Surrogate-model predictions

estimated HSE06 gives the 1NN complex of one La atom in place of a host Hf atom with a vacancy on the Hf sublattice in monoclinic HfO2 (space group P21/c) (remark: shallow levels aren't counted) a transition level above valence band (-1/-3) of 2.14 eV.

surrogate r2SCAN predicts that Cr on the Si site paired with a Si vacancy in charge state 0 in 3C-SiC has a migration barrier of 5.11 eV.

ML-HSE06 gives S on O's site next to Ti on Al's site in α-Al2O3 (remark: shallow levels aren't counted) a ε(+3/+1) − E_V of 1.17 eV.